Surrogate-model predictions

[ML-estimated HSE06] 4H-SiC, Bi on the Si site paired with Sc in place of one Si atom (remark: shallow levels aren't counted): ε(0/-2) above the valence band maximum = 2.77 eV